Predictions of a model fitted to DFT for known or invented materials

ML-r2SCAN+rVV10 run on a-Zr16Ge11Hf6.3O66.7 (remark: a learned potential made the glass) finished: Young's modulus E = 114 GPa